Surrogate-model predictions

{"formula": "o-HfO2", "sg": "Pca21", "case": "Si on O's site next to interstitial Cr", "xc": "ML-predicted HSE06", "binding energy for Si_O(+4) + Cr_i(+2) → Si_O–Cr_i(+6) [eV]": -0.23}
{"formula": "wurtzite GaN", "case": "nearest-neighbor pair of a Mn_i interstitial and Mn in place of one Ga atom", "xc": "surrogate HSE06", "remark": "shallow levels aren't counted", "0/-1 charge-state transition energy above the VBM [eV]": 2.85}
{"formula": "4H-SiC", "case": "Ag_C-Ga_C pair", "xc": "estimated HSE06", "binding energy (positive if they attract) (Ag_C(-2) + Ga_C(-1) → Ag_C–Ga_C(-3)) [eV]": -0.28}